Estimates for ideal, clean interfaces

Ca(111) on ZrSi(210) (FeB structure) / estimated r2SCAN+rVV10 (remark: this method has passed no lab check, and failed one on pairs that react) / work of separation W_sep: 1.8 J m⁻²
tetragonal TiH2(101) on top of orthorhombic CrSBr(001) / estimated r2SCAN+rVV10 (remark: this method failed a lab check: work of separation) / work of separation W_sep: 0.2 J m⁻²
bcc Li(100) on top of δ-NbN(100) / estimated r2SCAN+rVV10 / work of separation W_sep: 1.6 J m⁻²
Fm-3m HfC(100) on P42/mnm SnO2(100) / estimated r2SCAN+rVV10 (remark: this method failed a lab check: work of separation) / work of separation W_sep: 1.8 J m⁻²